Values estimated by a neural network for materials that may not exist.

[ML-HSE06] RbBe₄As₃ (P4/mmm): estimated Eg = 1.21 eV
[ML-r2SCAN with HSE06's shift] a-Si₃₀Pb₁₉Te₅₁ (remark: a learned potential made the glass; this method failed a lab check): estimated Eg (Tauc) = 1.00 eV
[ML-HSE06] FeMnO3 (R-3), (01-12) surface, from the bulk band edges: valence band maximum below the vacuum level = 5.90 eV
[ML-r2SCAN+rVV10] SrZn₂As₂(0001) [P-3m1]/Sr₃GaN₃(0001) [P6₃/m] stack (remark: this method failed a lab check): interfacial work of separation = 1.18 J/m2